Machine-learning estimates for possibly hypothetical materials (not calculations)

According to ML-r²SCAN+rVV10, Ca3Bi2O6 [I4/mmm] has an electron effective mass of 0.4 m_e.